Estimates from a network trained on simulations for known or invented materials.

We ran ML-r2SCAN, quasi-harmonic to first order on Be8Al3Pd4 [#74] and found that its mean linear thermal expansion coefficient at 300 K from r2SCAN is 11.1 ×10⁻⁶ K⁻¹.
We ran ML-r²SCAN on Nb2GaC [#4] and found that its average linear thermal expansion coefficient at 300 K is 6.6 ×10⁻⁶ K⁻¹.
We ran ML-r2SCAN, quasi-harmonic to first order on ReNi7Ge9 [#198] and found that its mean linear thermal expansion coefficient at 300 K from r2SCAN is 13.2 ×10⁻⁶ K⁻¹.
When CaY2Sc6 [Pmn21] is calculated with ML-r2SCAN, quasi-harmonic to first order, the mean linear thermal expansion coefficient at 300 K from r2SCAN is 11.0 ×10⁻⁶ K⁻¹.
We ran ML-r²SCAN on Hf2Ni2Si [#127] and found that its average linear thermal expansion coefficient at 300 K is 9.0 ×10⁻⁶ K⁻¹.
When Y3GaNi2Pd4Au2 [#186] is calculated with ML-r2SCAN, quasi-harmonic to first order, the mean linear thermal expansion coefficient at 300 K from r2SCAN is 13.0 ×10⁻⁶ K⁻¹.
We ran ML-r²SCAN on AgInAsO5 [#42] and found that its average linear thermal expansion coefficient at 300 K is 6.1 ×10⁻⁶ K⁻¹.
When V3Al [Pm-3n] is calculated with ML-r²SCAN, the average linear thermal expansion coefficient at 300 K is 8.3 ×10⁻⁶ K⁻¹.
We ran ML-r2SCAN, quasi-harmonic to first order on MgSr3TiB3P3O18 [#188] and found that its mean linear thermal expansion coefficient at 300 K from r2SCAN is 4.6 ×10⁻⁶ K⁻¹.
When Y7Tc6Ge2Rh [#25] is calculated with ML-r2SCAN, quasi-harmonic to first order, the mean linear thermal expansion coefficient at 300 K from r2SCAN is 8.7 ×10⁻⁶ K⁻¹.
We ran ML-r2SCAN+rVV10, quasi-harmonic to first order on Cu6Zn3As4S12 [#1] and found that its mean linear thermal expansion coefficient at 300 K from r2SCAN is 9.8 ×10⁻⁶ K⁻¹.
When Y2CrSbO6 [#167] is calculated with ML-r2SCAN+U, the average linear thermal expansion coefficient at 300 K is 7.9 ×10⁻⁶ K⁻¹.